Estimates, from a fitted model

For each compound: ML-estimated total thermal conductivity [W/(m K)]; ML-estimated atomic volume [Å³ per atom]; ML-estimated hardness [GPa]; ML-estimated Debye temperature [K]
Cr2BeSiN6 | 13, 10.62, 13.3, 690
F₂Xe₀.₇Pb₀.₃ | 1.0, 20.4, 1.19, 150
Sc3Co5O12 | 8, 9.88, 14.3, 610
RbCr₀.₅₈Sn₁.₄₂Te₄ | 0.51, 35.7, 1.08, 130
CdCr2Te4 | 2.2, 27.4, 2.36, 190
BrCl₃ [No. 2] | 1.1, 28.8, 0.464, 140
CaZn₃Si₇P₁₂ | 5.0, 19.47, 8.4, 430
ScInO₃ | 14, 12.48, 8.8, 510
GeC [No. 186] | 440, 11.87, 23.0, 740
K₃ZnP₅O₁₅ | 1.5, 14.52, 3.34, 390
Ca₀.₉Sr₀.₁F₂ | 5.2, 13.76, 1.86, 480
K₃Bi₂I₆Cl₃ | 0.28, 39.1, 0.54, 130
Li₆Cl₃P | 2.0, 17.56, 2.04, 440
Li6V4Zn5Si3O24 | 2.5, 11.11, 6.7, 500
Hf₅BeO₃ | 12, 13.84, 10.6, 350
Si6Sb8Pd2PtRh2 | 2.8, 21.1, 6.3, 280